ML estimates.

With ML-r2SCAN, we obtain for ordered In2Te0.5S2.5 (Pmmn, no. 59) an electronic part of the relative permittivity at the r²SCAN level of 7.6.
With ML-r2SCAN, we obtain for Sr3ZnPa2O9 (P-3m1, no. 164) an electronic part of the relative permittivity at the r²SCAN level of 4.1.
With ML-HSE06, we obtain for Bi3RuNb12O36 (P1, no. 1) a high-frequency relative permittivity of 5.2.
With ML-r²SCAN and r²SCAN+rVV10, we obtain for CsTlCaCl6 (P312, no. 149) a high-frequency relative permittivity of 2.7.
Calculations on Ca2NF (R-3m, no. 166) with ML-r2SCAN yield a high-frequency relative permittivity of 4.0.
Calculations on LaPdF6 (Fm-3m) with ML-PBEsol+U yield a high-frequency relative permittivity of 2.8.
With ML-HSE06, we obtain for Rb2PrNiF6 (I4/mmm) a high-frequency relative permittivity of 2.3.
Calculations on Y2ZnAl4HfO12 (Pm, no. 6) with ML-HSE06 yield a high-frequency relative permittivity of 3.7.
Calculations on LiFe(TeO4)F (P-1, no. 2) with ML-HSE06 yield a high-frequency relative permittivity of 3.3.
Calculations on Ba2La2O5 (Ima2, no. 46) with ML-HSE06 yield a high-frequency relative permittivity of 3.6.
Calculations on NaGeBO4 (I-4, no. 82) with ML-r2SCAN yield an electronic part of the relative permittivity at the r²SCAN level of 2.7.
With ML-PBE0, we obtain for CaAs2O6 (P-31m) a high-frequency relative permittivity of 3.2.
Calculations on P2W8I11Cl11 (Cc, no. 9) with ML-HSE06 yield a high-frequency relative permittivity of 5.3.
Calculations on CH4KN3 (Pnma) with ML-r²SCAN and r²SCAN+rVV10 yield a high-frequency relative permittivity of 2.7.
Calculations on Al2Si8Te27 (Cmc21, no. 36) with ML-r2SCAN yield an electronic part of the relative permittivity at the r²SCAN level of 10.
Calculations on Li2InAlS4 (C2221, no. 20) with ML-HSE06 yield a high-frequency relative permittivity of 4.3.
With ML-HSE06, we obtain for Eu7BiH14I3 (Pnma, no. 62) a high-frequency relative permittivity of 4.9.
With ML-r2SCAN, we obtain for Li2HfVCuTeO10 (P-1) a high-frequency relative permittivity of 5.0.
With ML-HSE06, we obtain for ZnBe3O4 (I-42m, no. 121) a high-frequency relative permittivity of 3.2.
Calculations on OsSbSe (Pbca, no. 61) with ML-HSE06 yield a high-frequency relative permittivity of 16.
Calculations on InLa3O6 (P63mc) with ML-r2SCAN yield an electronic part of the relative permittivity at the r²SCAN level of 4.1.
With ML-r2SCAN, we obtain for NaPaUO6 (P321, no. 150) an electronic part of the relative permittivity at the r²SCAN level of 4.7.
With ML-HSE06, we obtain for Mg3H4O (R-3m, no. 166) a high-frequency relative permittivity of 3.2.
Calculations on HoHS (F-43m, no. 216) with ML-HSE06 yield a high-frequency relative permittivity of 6.2.